Output of a DFT surrogate

Zr4PtZn (I422) by ML-DFT (r2SCAN) → root-mean-square Fermi velocity 2.62 ×10⁵ m/s
ScTh2Co2 (P4/mbm, tetragonal) by ML-DFT (r2SCAN) → root-mean-square Fermi velocity 2.73 ×10⁵ m/s
Mg2GeAu (Imm2, orthorhombic) by ML-DFT (r2SCAN) → root-mean-square Fermi velocity 10.7 ×10⁵ m/s
V2FMo2 (Cmcm, orthorhombic) by ML-DFT (r2SCAN) → root-mean-square Fermi velocity 4.09 ×10⁵ m/s
Ti2Co2Zn (P4/mbm, tetragonal) by ML-DFT (r2SCAN) → root-mean-square Fermi velocity 2.50 ×10⁵ m/s
Ag4TeC (F-43m, cubic) by ML-DFT (r2SCAN) → root-mean-square Fermi velocity 5.54 ×10⁵ m/s
CaNiAl3 (Pnma, orthorhombic) by ML-DFT (r2SCAN) → root-mean-square Fermi velocity 5.25 ×10⁵ m/s
YCu3Ge2 (Pmmn, orthorhombic) by ML-DFT (r2SCAN) → root-mean-square Fermi velocity 5.81 ×10⁵ m/s
Mo2Ca3W2 (C2/m, monoclinic) by ML-DFT (r2SCAN) → root-mean-square Fermi velocity 3.50 ×10⁵ m/s
LaGaNiSn2Bi3 (Cmmm, orthorhombic) by ML-r²SCAN+rVV10 → root-mean-square Fermi velocity 6.45 ×10⁵ m/s
Sc5HfRu6 (Immm, orthorhombic) by ML-DFT (r2SCAN) → root-mean-square Fermi velocity 6.41 ×10⁵ m/s
EuB6Si2 (P4/mmm) by ML-DFT (r2SCAN) → root-mean-square Fermi velocity 4.18 ×10⁵ m/s
BaCaNi3 (P3m1, trigonal) by ML-r²SCAN+rVV10 → root-mean-square Fermi velocity 3.43 ×10⁵ m/s
LaPd5Si2 (Immm, orthorhombic) by ML-DFT (r2SCAN) → root-mean-square Fermi velocity 4.58 ×10⁵ m/s
Eu2SnP (Cmcm, orthorhombic) by ML-r²SCAN+rVV10 → root-mean-square Fermi velocity 2.00 ×10⁵ m/s
Co16Ge3P12Pb (P42/nnm) by ML-DFT (r2SCAN) → root-mean-square Fermi velocity 3.83 ×10⁵ m/s